Within ML-HSE06, InAsSe3(112) surface in Pnma, orthorhombic (from the bulk band edges) is found to have an ionisation energy of 5.87 eV.

Within ML-r2SCAN+U, the (10-10) surface of Mg2Mo3O8 in P63mc (from the bulk band edges) is found to have an ionisation energy of 6.34 eV.

The (21-30) surface of MoB3As5 in P63mc (from the bulk band edges) was studied in ML-HSE06, where its ionisation energy equals 4.95 eV.

Within ML-r2SCAN, CaCuAs2O7(001) surface in P21/c, monoclinic (from the bulk band edges) is found to have an ionisation energy of 7.20 eV.